# Surrogate-model predictions for possibly hypothetical materials (not first-principles results)

[ML-r2SCAN+rVV10] monoclinic Ca₂NdGaO₅(001) slab [P2₁] (remark: 4f levels left out): E_vac − E_VBM = 5.22 eV
[ML-r2SCAN meta-GGA] KZn2(BiO3)F2 [R32], (0001) surface: E_vac − E_VBM = 4.59 eV
[ML-r2SCAN meta-GGA] Sr4LaInAs2O12 [I4mm], (110) surface: E_vac − E_VBM = 5.30 eV
[ML-r2SCAN meta-GGA] rhombohedral SrHfPdO₅(101̄1) slab [R3̄c]: E_vac − E_VBM = 4.71 eV
[ML-r2SCAN+rVV10] Mg2BN2Br [C2/c], (100) surface: E_vac − E_VBM = 5.86 eV
[ML-r2SCAN meta-GGA] rhombohedral NaBeGaO₃(112̄0) slab [R3m]: E_vac − E_VBM = 5.70 eV
[ML-r2SCAN meta-GGA] hexagonal GaPO₄(101̄2) slab [P6₄22]: E_vac − E_VBM = 7.62 eV
[ML-r2SCAN meta-GGA] tetragonal Ba₂Ca₂BiPO(101) slab [I4mm]: E_vac − E_VBM = 2.66 eV
[ML-r2SCAN meta-GGA] orthorhombic CsRb₃H₂S(010) slab [Fdd2]: E_vac − E_VBM = 3.08 eV
[ML-r2SCAN meta-GGA] Rb2BaCr2O8 [R-3m], (10-14) surface: E_vac − E_VBM = 6.54 eV
[ML-r2SCAN meta-GGA] monoclinic CsIn₃S₅(101) slab [P2/m]: E_vac − E_VBM = 4.80 eV
[ML-r2SCAN+rVV10] Cd5SeS4 [R3m], (01-12) surface: E_vac − E_VBM = 6.07 eV
[ML-r2SCAN+U] FeCuO(O2) [P21/c], (111) surface: E_vac − E_VBM = 6.52 eV
[ML-r2SCAN+U] trigonal Ba₃NpTi₂O₉(0001) slab [P3̄m1]: E_vac − E_VBM = 2.84 eV
[ML-r2SCAN+rVV10] orthorhombic AgNa₂In₃O₆(110) slab [Ibam]: E_vac − E_VBM = 4.72 eV
[ML-r2SCAN+U] monoclinic TlSr₂FeO₅(511̄) slab [C2/c]: E_vac − E_VBM = 4.87 eV